Surrogate-model predictions.

formula & symmetry & theory & result \\
\hline
Ca$_{4}$Sc$_{2}$Pt$_{2}$S$_{3}$O$_{9}$ & P4mm & ML-r2SCAN & permittivity at 633 nm (ε2) 1 \\
Sc4Sn & I4/mmm & ML-r2SCAN & interband ε2 (1.25 eV) 22 \\